# Predictions of a model fitted to DFT for possibly hypothetical materials (not first-principles results)

* W4Nb5MnTa9 in P-4m2: ML-r²SCAN ε2^inter(0.5 eV) 111
* Pt3CoZr in Pnma: ML-r²SCAN ε2^inter(0.5 eV) 50
* Ir2AlSi2 in P4/nmm: ML-r²SCAN ε2^inter(0.5 eV) 35.0
* Al6Au4Sr in P-6m2: ML-r²SCAN ε2^inter(0.5 eV) 98
* In7Pd5Sr in Imm2: ML-r²SCAN ε2^inter(0.5 eV) 112
* InZnAu4Al2 in R-3m: ML-r²SCAN ε2^inter(0.5 eV) 85
* BiBa4OTe in Cmcm: ML-r2SCAN+rVV10 ε2^inter(0.5 eV) 17.2
* Zn2Pt8As in P4/mmm: ML-r²SCAN ε2^inter(0.5 eV) 57